Learned estimates of DFT results for real and hypothetical materials (not first-principles results)

Formula  Space group  Theory  me* [mₑ]
Rb2ZnNiF6  Fm-3m  ML-r2SCAN+U  3.4
K3Li2Th3AgS9  P3m1  ML-r2SCAN+rVV10  1.34
YEr6H2I6Cl10  P-1  ML-r2SCAN+rVV10  2.9
TlHP2O7·3H2O  Aea2  ML-r2SCAN+rVV10  1.20
Mg12H12BICdN8  P4/n  ML-r2SCAN+rVV10  0.47
NaScGeO4  P63  ML-r2SCAN  0.56
Tl2MnGeCl6  R-3  ML-r2SCAN+U+rVV10  0.58
LaCu2YO2S2  P4mm  ML-r2SCAN  0.42